Machine-learning estimates, not calculations

Q: What does surrogate r2SCAN+rVV10 give for Pt3Te4(0001) on ZnGeAs2(110) (remark: this method failed a lab check: work of separation)?
A: The work of separation is 0.35 J/m².

Q: What does surrogate r2SCAN+rVV10 give for Mo5Ge3(110) on rhombohedral GeTe(11-20) (remark: this method failed a lab check: work of separation)?
A: The work of separation is 2.29 J/m².

Task: estimate the surrogate r2SCAN+rVV10 result for Pm-3m TmIn3(110) on Fm-3m PtSn2(110).
Answer: work of separation 1.87 J/m²

Q: What does surrogate r2SCAN+rVV10 give for TmN(100) on BaNiF6(11-20)?
A: The work of separation is 1.9 J/m².